formula & space group & theory & remark & result \\
\hline
HfS$_3$(001)/Na$_3$P(0001) junction & - & ML-r2SCAN+rVV10 with HSE06 band edges & - & valence offset (film less substrate) -1.26 eV \\
BaBeB4O8 & P21 & ML-r²SCAN & - & hole mass 8.4 m_e \\
Mg$_7$MnO$_8$ & #225 & ML-r2SCAN+U and HSE06 & - & static permittivity 10.3 \\
Ta(110)/NiGe(011) (MnP type) & - & ML-r2SCAN+rVV10 & this method failed a lab check & work of separation 3.63 J/m² \\